| crystal | space group | method | CBM effective mass [m_0] |
|---|---|---|---|
| Ra2ScUO6 | Fm-3m, cubic | ML-r2SCAN+U | 4.0 |
| CsTh2(PO4)3 | C2/c, monoclinic | ML-r2SCAN meta-GGA | 31 |
| CoFeF3 | C2/m, monoclinic | ML-r2SCAN+U+rVV10 | 2.72 |
| LiAgPdF5 | C2/c, monoclinic | ML-r2SCAN meta-GGA | 3.6 |
| Ba2Sc2Ge7Se12S7 | P2_1/c, monoclinic | ML-r2SCAN+rVV10 | 1.67 |
| Rb3LuTa2O8 | P-3m1, trigonal | ML-r2SCAN meta-GGA | 0.51 |
| AsTeS2 | P1, triclinic | ML-r2SCAN+rVV10 | 0.68 |
| Ag2ScSbO5 | Pnna, orthorhombic | ML-r2SCAN+rVV10 | 0.41 |
| C22H28Cl2N4Ni | P-1, triclinic | ML-r2SCAN+rVV10 | 15.0 |
| C8H4N4S2 | P2_1/c, monoclinic | ML-r2SCAN+rVV10 | 3.7 |
| K3LaAc2Te6 | C2/m, monoclinic | ML-r2SCAN+rVV10 | 0.58 |
| Pb2CdO2BrI | Cm, monoclinic | ML-r2SCAN+rVV10 | 0.50 |